Estimates for ideal, clean interfaces

Q: What does ML-r2SCAN+rVV10 give for ZrTe2 (0001)/Ba2HfS4 (001) (remark: this method failed a lab check: work of separation)?
A: The interface separation energy is 0.36 J m-2.

Task: estimate the ML-r2SCAN+rVV10 result for HfH2 (101)/HoRh (110).
Answer: interface separation energy 2.3 J m-2

Q: What does ML-r2SCAN+rVV10 give for Te2SO7 (010)/Ca4As2O (001)?
A: The interface separation energy is 0.33 J m-2.

Q: What does ML-r2SCAN+rVV10 give for 1T'-MoTe2 (001)/Tm2O2S (01-11) (remark: this method failed a lab check: work of separation)?
A: The interface separation energy is 0.32 J m-2.